Compound & Space group & Theory & Remark & Result \\
\hline
Ni3Co2CuGa3 & P-62m & ML-DFT (r2SCAN) & - & volume dependence of the magnetic moment, ∂ln m/∂ln V 1.49 \\
rhombohedral RbReCl6 & R-3, #148 & ML-r2SCAN+rVV10 & - & electron spin polarisation at εF 100 % \\
triclinic FrSr4Ca2Sb6 & P-1, #2 & ML-r2SCAN+rVV10 & - & stiffness matrix element C11 61 GPa \\
monoclinic Nb2WO6 & C2/m, #12 & ML-r2SCAN+rVV10 & - & volume-normalised absorption cross-section of a small spherical particle in water over 700–1350 nm 6.60 μm²/μm³ \\
monoclinic Sr8PdRu3Pt4O24 & P21/c, #14 & ML-DFT (r2SCAN) & - & polaron binding energy for electrons 76 meV \\
IrSn on 6H-SiC(000-1) & - & ML-r2SCAN with HSE06 band edges & this method failed a lab check & barrier height ΦBp 1.80 eV \\
orthorhombic NiCu5Si2 & Pnma, #62 & ML-DFT (r2SCAN) & - & maximum plasma frequency 6.26 eV \\
monoclinic CaAg2CrBr8 & P2/m, #10 & ML-r2SCAN+rVV10 & - & reflectance at 450 nm 14.5 % \\
TlNaPbS2 & C2/m & ML-r2SCAN + SOC & - & conduction-band spin-splitting constant α 0.0000 eV Å \\
Ag4TiTe4 & I-42m & ML-r2SCAN and r2SCAN+rVV10 & - & ε_ionic 1.27 \\
tetragonal Cu2WS4(001)/cubic Rb2Te(111) junction & - & ML-r2SCAN+rVV10 with HSE06 band edges & - & CBO (Cu2WS4 relative to Rb2Te) -1.92 eV \\
KNaHfSSe2 & Cmcm & ML-r2SCAN+rVV10 & - & D_calc 4.61 g/cm³ \\
tetragonal Ag3PtAs11 & P4/mmm, #123 & ML-DFT (r2SCAN) & - & universal elastic anisotropy index 0.99 \\
Sr2NiSbN & P4/mmm & ML-r2SCAN+rVV10 & - & stiffness matrix element C66 25.6 GPa \\
BaMg4Zn2GaCoCu6 & Pm & ML-DFT (r2SCAN) & - & spin polarization of the current 28 % \\
tetragonal Zr2Bi & I4, #79 & ML-DFT (r2SCAN) & - & atomization energy per atom 4.90 eV atom⁻¹ \\
Sc4CZn2Se & P2/m & ML-DFT (r2SCAN) & - & real part of the relative permittivity at 633 nm 3.2 \\
rhombohedral Gd3S8 & R-3, #148 & ML-DFT (r2SCAN) & - & stiffness matrix element C33 101 GPa \\
monoclinic Li2Hf(OH)6 & P21/c, #14 & ML-DFT (r2SCAN) & - & minimum lattice thermal conductivity 1.35 W/m·K \\
tetragonal BaMg2AsN & P4/mmm, #123 & ML-r2SCAN+rVV10 & - & interband ε2 at 0.75 eV 1.69 \\
VPt2 on AlGaAs2(110) & - & ML-r2SCAN with HSE06 band edges & this method failed a lab check & barrier height ΦBp 0.82 eV \\
monoclinic Ba2PtIn & Cm, #8 & ML-r2SCAN+rVV10 & - & interband ε2 at 3 eV 5.05 \\
Ca2Si3O9 & P21 & ML-PBEsol+U & - & maximum k_t² 0.94 % \\